Note: every value here is a machine-learned estimate of the named method's result; none was calculated or measured. Some random noise has been added.

Here the work of separation (relaxed, with the impurity staying on whichever surface gives the lower energy) for the Pb(001)/Ti2N(111) (anti-rutile structure) junction incorporating 10.4 atoms/nm² of Si (remark: this method has passed no lab check, and failed one on pairs that react) is given by surrogate r2SCAN+rVV10 as 0.7 J/m².
The short answer is that the surrogate r2SCAN+rVV10 impurity-modified work of separation for baddeleyite-type HfO2(-111) covered first with a sheet density of 2.3e14 F atoms per cm² and then with Rh(001) (remark: this method failed a lab check: a work of adhesion's change between two substrates) is 1.9 J/m².
According to surrogate r2SCAN, the interfacial work of separation for the Ba(110)-on-Zr-ended aluminium diboride-type ZrB2(0001) interface carrying Zr at a coverage of 1.33 ML (remark: not checked against measurements) equals 1.69 J/m².
[surrogate r2SCAN+rVV10] The film-substrate work of separation (including relaxation, with the impurity remaining on the surface where it is more stable) for a film of Sb(0001) on TaN-ended TaN(11-21) (ε-TaN structure) with 5.7 atoms/nm² of F at the interface (remark: this method has passed no lab check, and failed one on pairs that react) is about 0.21 J/m².
Estimated work of separation (relaxed, with the impurity staying on whichever surface gives the lower energy) for the Cu(001)/TaN(001) (rock salt structure) stack with O at 4.2 atoms per nm² between the layers (remark: not checked against measurements) (surrogate r2SCAN): 1.0 J/m2.
With surrogate r2SCAN, the relaxed work of separation for the Pt3Sn(111)-on-Y2Si2O7(110) (thortveitite structure) interface carrying S at 1/3 monolayer coverage (remark: not checked against measurements) is 0.27 J/m2.
Going by surrogate r2SCAN, the relaxed interfacial work of separation for the Mg(0001)/β-YF3-type YF3(010) boundary decorated with 5.4 atoms of N per square nanometre (remark: not checked against measurements) should be 0.5 J/m².
Using surrogate r2SCAN, we find that the relaxed work of adhesion for an overlayer of Pd(111) on C-ended WC(0001) (tungsten carbide structure) with 1.3e15 C atoms per square centimetre at the buried interface (remark: not checked against measurements) is about 2.92 J/m2.
Note on Nb(110) on Ta-ended tungsten carbide-type TaN(0001) with Cl impurities at 1.1e15 cm⁻² between them (remark: this method has passed no lab check, and failed one on pairs that react): interfacial work of separation with surrogate r2SCAN+rVV10 is 0.92 J/m2.
Density functional theory with surrogate r2SCAN+rVV10 puts the relaxed adhesion energy (work per area to split the interface, minimized over which surface keeps the impurity) for the Tl(0001)/TiC(001) (rock salt structure) interface after the addition of 6.0e14 H atoms per square centimetre (remark: this method has passed no lab check, and failed one on pairs that react) at 0.4 J/m².
In this work, the relaxed work of adhesion for the Pd(111)/HfO2(210) (polar orthorhombic hafnia structure) interface after the addition of 7.9 atoms/nm² of S (remark: this method failed a lab check: a work of adhesion's change between two substrates) at the surrogate r2SCAN+rVV10 level is 0.6 J/m2.
In the case of Ta(110) on tetragonal zirconia-type ZrO2(101) with C at 0.56 monolayer coverage between them (remark: this method failed a lab check: a work of adhesion's change between two substrates), the work of separation (relaxed separated slabs minus the joined interface, per unit area, with the impurity on its preferred side) from surrogate r2SCAN+rVV10 is 0.8 J/m2.
The surrogate r2SCAN work of separation (relaxed separated slabs minus the joined interface, per unit area, with the impurity on its preferred side) for Pd(111) on BeO(10-10) (wurtzite structure) with 8.5e14 atoms/cm² of B where the two meet (remark: not checked against measurements) is 0.11 J/m2.
The separation energy per unit area (after relaxation, impurity kept on the side that minimizes the energy) that surrogate r2SCAN assigns to SrMoO3(110) (cubic perovskite structure) coated with Pd(001), with 3.4e14 atoms/cm² of H at the boundary (remark: not checked against measurements) is 1.2 J/m².
For the work of separation (relaxed separated slabs minus the joined interface, per unit area, with the impurity on its preferred side) of MnP-type IrSi(011) covered first with 11.1 O atoms per square nanometre and then with Au(001) (remark: this method has passed no lab check, and failed one on pairs that react), surrogate r2SCAN+rVV10 yields 0.5 J/m2.
